## Ag1 Ba1 S3 Y1 in Cmcm, no. 63
ML-DFT (r2SCAN) results
vibrational free energy at 600 K: -171 meV per atom

## Au1 Cu1 Ga2 Se2 Te2 in C2/c, no. 15
ML-DFT (r2SCAN) results
vibrational free energy at 600 K: -213 meV per atom